Within ML-RPBE, the tetragonal SiPtAl2(1 1 0) surface (P4/mmm) is found to have an adsorption energy of H by RPBE of -0.16 eV.

Within ML-r²SCAN, tetragonal lithium magnesium nitride (P4/nmm) is found to have a shear modulus of 80 GPa.

Within ML-r²SCAN, Na2FeGeSe4 (Pmn21) (at 300 K) is found to have an isotopically pure lattice thermal conductivity of 1.32 W/(m K).

glassy HfTiTaOx (Hf:Ti:Ta = 47:43:10) was studied in ML-r2SCAN+rVV10 (remark: a learned potential made the glass), where its formation energy equals -3.47 eV/atom.

tetragonal SrAlGeF (P4/nmm) was studied in ML-r²SCAN, where its formation energy equals -1.90 eV per atom.

P-3m1 Ag2F(10-10) on P-3m1 HfS2(0001) was studied in ML-r2SCAN+rVV10 (remark: this method failed a lab check), where its work of separation equals 0.61 J/m².

Within ML-r²SCAN, Ba2CdSn3O9 (P1) (remark: without LO-TO splitting) is found to have a highest zone-center phonon frequency of 720 cm⁻¹.

InAlAs2(110) contacted by YPt3 was studied in ML-r2SCAN with HSE06 band edges (remark: this method failed a lab check), where its electron barrier equals 0.58 eV.